Learned estimates of DFT results for possibly hypothetical materials:

[ML-r2SCAN with HSE06 band edges] Ag deposited on β-Ga2O3 (001) (remark: this method failed a lab check): electron barrier = 1.27 eV
[ML-r2SCAN+rVV10] Os(0001) on Al-ended AlB2(0001) (aluminium diboride structure) (remark: this method failed a lab check): work of separation = 4.27 J/m²
[ML-HSE06] Cs2RbTiF6 (No. 2): electronic permittivity = 2.19
[ML-r2SCAN] BaCaSb (111) (No. 129): work function = 2.37 eV